Estimates, from a fitted model

For each compound: ML-estimated bulk modulus B [gigapascals]; ML-estimated room-temperature thermal conductivity [W m⁻¹ K⁻¹]
Eu3ClO4 | 105, 3.85
La0.98Tb0.02Pd3B0.32 | 127, 28.1
TlAg0.85Na0.15O (Pnma) | 31.9, 0.82
Li2ZnF4 | 62, 2.85
V2ErCu10 | 134, 19.6
NaNb(GeO3)2 | 76, 2.46
SrReH9 | 26.5, 2.23
In2Ti2O7 | 207, 2.46
MnAg | 83, 46.7
HfCr0.2Al1.8 | 125, 11.4
La5CoS2O7 | 112, 2.38
MnCl1.99Br0.01 | 24.6, 2.62
MnGe9O20 (P42/mnm) | 246, 22.4
Al4SiRu4 | 203, 21.8
BaDy2Al2O7 (I4/mmm) | 167, 3.40
CdSr2H12Se6F6 | 21.1, 0.89
NaP2O5 | 39.3, 2.39
Ir0.4Ru0.6 | 325, 89
Ir5As4 | 210, 7.8
Ag2CaFeF7 | 60, 0.99
Cu1.92O0.78N0.285Cl0.015 | 98, 2.76
Gd5Ni2Sb | 55, 3.45
Hf0.04Ti1.96AlC0.408N0.392 | 148, 26.6
CsLa(FeAs)4 | 60, 2.16